Surrogate-model predictions

HfO2 (Pca21), As on Hf's site next to interstitial K by ML-predicted HSE06 => association energy for (As_Hf–K_i)^{-2} from As_Hf^{-3} + K_i^{+1} (energy cost of separating the pair) 1.32 eV